monoclinic Cs8Mo3O12(SbO4) (space group P21) | ML-r²SCAN+U | bulk modulus 21.2 GPa
hexagonal W2MoTe4Se2 (space group P-6m2), selenium vacancy | ML-DFT-HSE06 (remark: further charges may be stable) | transition level above valence band (+1/0) 0.37 eV
tetragonal elemental tin (space group I41/amd), dilute Al solute | ML-DFT-r2SCAN | heat of solution from its element 0.38 eV
orthorhombic magnesium platinum telluride MgPtTe2 (space group Immm), platinum vacancy hopping, path: the easiest | ML-r²SCAN on a learned potential's paths | migration barrier 1.65 eV
face-centered cubic palladium, dilute Ga solute | ML-DFT-r2SCAN | heat of solution from its element -2.02 eV
rhombohedral intermetallic Ba12Ca2Y17Fe2 (space group R-3) | ML-DFT-r2SCAN | formation energy 0.12 eV/atom
orthorhombic strontium gallate (space group Pnma), strontium vacancy, at the allowed chemical potentials that minimize its formation energy | ML-r²SCAN with HSE06 band edges (remark: further charges may be stable) | formation energy with Fermi level in mid gap 0.58 eV
tetragonal Nb5Si3 (100) deposited on ferroelectric orthorhombic HfO2 (100) | ML-r²SCAN+rVV10 with HSE06 band edges (remark: this method failed a lab check) | electron barrier 1.57 eV
Ba2Pd2SeSO12 (space group P312), Ru on O's site | ML-r²SCAN with HSE06 band edges (remark: further charges may be stable) | transition level above valence band (0/-1) 2.44 eV
amorphous Si70Al11Y11Ge8 oxide | ML-r²SCAN+rVV10 (remark: a learned potential made the glass) | density 2.75 g/cm³
monoclinic AgLuP2O7 (space group P21/c) | ML-DFT-r2SCAN | hole mass 17.2 m_e
orthorhombic calcium gold tin nitride CaAu2SnN4(110) (space group Pmn21) | an ML model of the study of adsorption in HSE06 (starting from r²SCAN+rVV10's structures) | adsorption energy of O by HSE06 2.02 eV
monoclinic Ag2HfI2Cl4 (space group P2/c), chlorine-site tellurium | an ML model of the study of a defect (r²SCAN+rVV10, against HSE06's band edges) (remark: further charges may be stable) | defect's formation energy in mid-gap, under the growth that favours it 0.93 eV
HgBeO2 (space group Pna21) | ML-r²SCAN+rVV10 | hole mass 2.03 m_e
glassy Al0.5Mg0.31Si0.19O1.44 | ML-DFT-HSE06 (remark: a learned potential made the glass) | estimated gap with tail states 5.12 eV
Ca7Mg8BeCd8As16 (space group P-1) | ML-DFT-r2SCAN | mean lattice thermal conductivity with one isotope of each element at 300 K by the Boltzmann equation in r2SCAN 1.12 W/(m K)
hexagonal gadolinium cobalt boride Gd2Co7B3 (space group P6/mmm) | ML-DFT-r2SCAN | formation energy -0.28 eV/atom
cubic intermetallic ScZrNiRu(110) (space group F-43m) | ML-RPBE | adsorption energy of CH3 by RPBE 0.25 eV
tetragonal intermetallic Y2Rh4Ga3Al (space group P-4m2) | ML-DFT-r2SCAN | plasma frequency 4.09 eV
glassy Ta0.51Al0.38Ba0.11O1.955 | ML-r²SCAN+rVV10 (remark: a learned potential made the glass) | formation energy -3.14 eV/atom
K2Ca2BiSb (space group P4mm) | ML-DFT-HSE06 | estimated band gap 1.94 eV
Zr2Si/InGaAs2 (001) stack | ML-r²SCAN with HSE06 band edges (remark: this method failed a lab check) | electron barrier -0.10 eV
rhombohedral intermetallic Sr2PdCu (space group R3m) | ML-DFT-r2SCAN | shear modulus 11.8 GPa
SrAg3GaSe4 (space group Pnna) | ML-DFT-r2SCAN | estimated band gap 1.04 eV